Properties predicted by machine learning for materials that may not exist (not simulated directly)

Calculations on Fm-3m Rb2SnCl6(111) on P63/mmc TlInS2(0001) with ML-r2SCAN+rVV10 with HSE06 band edges yield a conduction offset (film less substrate) of -0.43 eV.
With ML-r2SCAN+rVV10 with HSE06 band edges, we obtain for Ca₂Nb₂O₇(110) [Fd-3m] on a BaTiO₃(110) [P4mm] substrate, fit 4 a conduction offset (film less substrate) of 0.49 eV.
Calculations on K₂Se₃(010) [Cmc2₁] on a Cu₃VSe₄(100) [P-43m] substrate with ML-r2SCAN+rVV10 with HSE06 band edges yield a conduction offset (film less substrate) of -0.15 eV.
Calculations on P-3m1 Pr2O2Se(0001) on Immm Rb2PtS2(011) with ML-r2SCAN+rVV10 with HSE06 band edges (remark: 4f levels left out) yield a conduction offset (film less substrate) of 0.30 eV.
Calculations on AgAuF₄(110) [I4/mcm] on a BN(0001) [P6₃/mmc] substrate, fit 2 with ML-r2SCAN+rVV10 with HSE06 band edges yield a conduction offset (film less substrate) of -3.73 eV.
Calculations on Pnma GeSe(100) on Pnnm RuSb2(010), fit 3 with ML-r2SCAN+rVV10 with HSE06 band edges yield a conduction offset (film less substrate) of 0.97 eV.
Calculations on CaPtO₃(010) [Cmcm] on a CaSnO₃(0001) [R-3] substrate with ML-r2SCAN+rVV10 with HSE06 band edges yield a conduction offset (film less substrate) of 0.50 eV.
Calculations on NaBr(100) [Fm-3m] on a CaP(10-10) [P-62m] substrate, fit 2 with ML-r2SCAN+rVV10 with HSE06 band edges yield a conduction offset (film less substrate) of 0.15 eV.
With ML-r2SCAN+rVV10 with HSE06 band edges, we obtain for AlP(110) [F-43m] on a SnNb₂O₆(100) [C2/c] substrate a conduction offset (film less substrate) of -0.20 eV.
With ML-r2SCAN+rVV10 with HSE06 band edges, we obtain for MgSe(100) [Fm-3m] on a Mg₃NF₃(100) [Pm-3m] substrate a conduction offset (film less substrate) of -1.38 eV.
Calculations on Fe₂O₃(0001) [R-3c] on a Sr₂NBr(0001) [R-3m] substrate with ML-r2SCAN+rVV10 with HSE06 band edges yield a conduction offset (film less substrate) of 0.33 eV.
Calculations on Pmc21 AlInN2(010) [wurtzite (10-10)] on Fm-3m AgBr(100) with ML-r2SCAN+rVV10 with HSE06 band edges yield a conduction offset (film less substrate) of 0.27 eV.
With ML-r2SCAN+rVV10 with HSE06 band edges, we obtain for FeSe₂(010) [Pnnm] on a K₂S₃(010) [Cmc2₁] substrate a conduction offset (film less substrate) of 0.15 eV.
With ML-r2SCAN+rVV10 with HSE06 band edges, we obtain for RbI(100) [Fm-3m] on a BaMg₂Bi₂(10-11) [P-3m1] substrate a conduction offset (film less substrate) of 0.60 eV.
Calculations on TeO₃(01-12) [R-3c] on an InI(111) [Cmcm] substrate with ML-r2SCAN+rVV10 with HSE06 band edges yield a conduction offset (film less substrate) of -1.34 eV.
Calculations on CaO₂(001) [I4/mmm] on a WSe₂(0001) [P6₃/mmc] substrate with ML-r2SCAN+rVV10 with HSE06 band edges yield a conduction offset (film less substrate) of 2.29 eV.
With ML-r2SCAN+rVV10 with HSE06 band edges, we obtain for Pm-3m CsAu(110) on Ia-3 Lu2O3(110) a conduction offset (film less substrate) of -2.62 eV.
With ML-r2SCAN+rVV10 with HSE06 band edges, we obtain for CaPtO₃(110) [Cmcm] on a MgSe(100) [Fm-3m] substrate a conduction offset (film less substrate) of 0.32 eV.
Calculations on La₂TiO₅(001) [Pnma] on a La₂TiO₅(001) [Pnma] substrate, fit 2 with ML-r2SCAN+rVV10 with HSE06 band edges yield a conduction offset (film less substrate) of 0.08 eV.
Calculations on P4mm BaTiO3(110) on P63/mmc MoSe2(0001), fit 2 with ML-r2SCAN+rVV10 with HSE06 band edges yield a conduction offset (film less substrate) of 0.19 eV.
Calculations on P63/mmc InGaO3(11-20) on P21/m V2O5(001) with ML-r2SCAN+rVV10 with HSE06 band edges yield a conduction offset (film less substrate) of 2.32 eV.
With ML-r2SCAN+rVV10 with HSE06 band edges, we obtain for BiOF(001) [P4/nmm] on a Zr₃GeO₈(001) [I-42m] substrate a conduction offset (film less substrate) of -1.43 eV.
Calculations on CdTe(110) [F-43m] on a RuSb₂(010) [Pnnm] substrate with ML-r2SCAN+rVV10 with HSE06 band edges yield a conduction offset (film less substrate) of 0.48 eV.
Calculations on I41/a SrMoO4(001) on Pnma La2TiO5(100) with ML-r2SCAN+rVV10 with HSE06 band edges yield a conduction offset (film less substrate) of -0.96 eV.